Formula & Space group & Method & Remark & Maximum zone-center phonon frequency (no LO-TO splitting) [cm-1] \\
\hline
SrMgSi & Pnma & ML-r2SCAN & without LO-TO splitting & 286 \\
In$_{2}$YN$_{3}$ & No. 36 & ML-r2SCAN & without LO-TO splitting & 622 \\
VIrB$_{2}$ & No. 62 & ML-r2SCAN & without LO-TO splitting & 786 \\
Rb$_{7}$Se$_{4}$ & No. 18 & ML-r2SCAN & without LO-TO splitting & 176 \\
IrGa$_{2}$Sn & No. 63 & ML-r2SCAN & without LO-TO splitting & 233 \\
NaC$_{4}$O$_{2}$N$_{2}$H$_{3}$S & No. 12 & ML-r2SCAN & without LO-TO splitting & 3421 \\
KPrS$_{2}$ & No. 227 & ML-r2SCAN+rVV10 & without LO-TO splitting & 256 \\
K$_{14}$Fe$_{4}$O$_{13}$ & No. 14 & ML-r2SCAN+U & without LO-TO splitting & 679 \\